Learned estimates of DFT results for real and hypothetical materials (not simulated directly).

With ML-r²SCAN, we obtain for Zr6FeSi in No. 139 a ΔEf of -0.21 eV/atom.
Calculations on Ti2VPt9 in P4/mmm with ML-r²SCAN yield a ΔEf of -0.79 eV/atom.
Calculations on Zr3NbMn8 in No. 139 with ML-r²SCAN yield a ΔEf of -0.07 eV/atom.
With ML-r²SCAN, we obtain for Al9Zn2Ga2Cu2 in No. 166 a ΔEf of -0.01 eV/atom.
With ML-r²SCAN+rVV10, we obtain for HgZrPd2 in No. 12 a ΔEf of -0.59 eV/atom.
With ML-r²SCAN, we obtain for Ca3PbTi4O12 in No. 6 a ΔEf of -3.21 eV/atom.
Calculations on Y4LuC5 in No. 2 with ML-r²SCAN yield a ΔEf of -0.40 eV/atom.
Calculations on Na3Os5Sn2 in No. 10 with ML-r²SCAN yield a ΔEf of 0.06 eV/atom.
With ML-r²SCAN+rVV10, we obtain for ThSn3PdO10 in No. 29 a ΔEf of -2.07 eV/atom.
Calculations on BiZn2AlO5 in P-1 with ML-r²SCAN+U+rVV10 yield a ΔEf of -2.03 eV/atom.
With ML-r²SCAN+rVV10, we obtain for MnTaTe2 in No. 164 a ΔEf of -0.29 eV/atom.
With ML-r²SCAN, we obtain for Sr3CrO6 in No. 36 a ΔEf of -2.65 eV/atom.
With ML-r²SCANh, we obtain for Cs2CdS2 in Ibam a ΔEf of -1.23 eV/atom.
With ML-r²SCAN+rVV10, we obtain for CdZn3As2N6 in No. 4 a ΔEf of -0.12 eV/atom.
Calculations on YCoAu6 in No. 12 with ML-r²SCAN yield a ΔEf of -0.29 eV/atom.
Calculations on B3RhO6 in R3 with ML-r²SCAN yield a ΔEf of -2.04 eV/atom.
With ML-vdW-DF3-opt2, we obtain for Rb2SnBi2Se6 in No. 147 a ΔEf of -0.64 eV/atom.
With ML-r²SCAN, we obtain for La7Co2In3 in No. 65 a ΔEf of -0.31 eV/atom.
With ML-r²SCAN, we obtain for SiLa3Cu8 in No. 160 a ΔEf of -0.15 eV/atom.
Calculations on PbCuF4 in I4/mcm with ML-PBEsol yield a ΔEf of -1.95 eV/atom.
With ML-r²SCAN+rVV10, we obtain for Ra4PbI4 in No. 12 a ΔEf of -1.56 eV/atom.
With ML-r²SCAN, we obtain for Pd2NbAl in P63/mmc a ΔEf of -0.55 eV/atom.
Calculations on Sr2CrO5 in No. 12 with ML-r²SCAN+U yield a ΔEf of -2.55 eV/atom.
Calculations on Zr2Nb4Ge in No. 139 with ML-r²SCAN yield a ΔEf of -0.22 eV/atom.